1. Ag2Al2Te3S in C2, monoclinic, N incorporated on the Te sublattice: ML-hybrid DFT (HSE06) (remark: further charges may be stable) transition level above valence band (0/-1) 0.05 eV
2. Ca4MgTe5 in Immm, orthorhombic, (101) facet, from the bulk band edges: ML-DFT (r2SCAN) ionization energy 4.79 eV
3. In3BN4 in Cm, N on B's site: ML-DD-RSH-CAM (remark: further charges may be stable) transition level above valence band (+1/0) 1.07 eV
4. Ca6PdO8 in Fm-3m: ML-DFT (r2SCAN) hole mass 2.42 m_e
5. Sr9Ga14Se3O39 in Cmm2, orthorhombic, temperature: 300: ML-DFT (r2SCAN) mean lattice thermal conductivity with one isotope of each element at 300 K by the Boltzmann equation in r2SCAN 1.30 W/(m K)
6. Ra6CaZr(BO3)6 in R-3, rhombohedral, O monovacancy, growth conditions giving the lowest defect formation energy: ML-r2SCAN with HSE06 band edges (remark: further charges may be stable) formation energy with Fermi level in mid gap 0.76 eV
7. Sr2TeS in R-3m, rhombohedral, (10-14) facet: ML-DFT (r2SCAN) ionization energy 4.42 eV
8. MgGa2Te3S in P1, triclinic: ML-r2SCAN and r2SCAN+rVV10 static dielectric constant 9.9
9. Ag2MgSnO4 in I-4, tetragonal: ML-r2SCAN+rVV10 bulk modulus 95 GPa
10. cubic SrF2 (110)/cubic Cs2ZrCl6 (110) heterointerface: ML-r2SCAN+rVV10 with HSE06 band edges valence offset (film less substrate) -1.13 eV
11. ZnCaPbF6 in P312, trigonal: ML-r2SCAN+U (remark: without LO-TO splitting) highest zone-center phonon frequency 425 cm-1
12. a-B0.71La0.29O1.5: ML-r2SCAN+rVV10 (remark: a learned potential made the glass) formation energy -2.98 eV/atom
13. Zr2Si (dizirconium silicide) in I4/mcm, tetragonal, neutral Si monovacancy, Si-rich growth conditions: ML-DFT (r2SCAN) formation energy 3.76 eV
14. YS3 in Cmcm, orthorhombic, neutral S monovacancy, S-rich growth conditions: ML-r2SCAN+rVV10 formation energy 0.30 eV
15. Pd (001)/Y2Si2O7 (110) (thortveitite structure) stack: ML-r2SCAN+rVV10 with HSE06 band edges electron barrier 3.06 eV
16. orthorhombic CsS (101)/cubic CdTe (110) heterointerface, coincidence cell 2: ML-r2SCAN+rVV10 with HSE06 band edges valence offset (film less substrate) -0.05 eV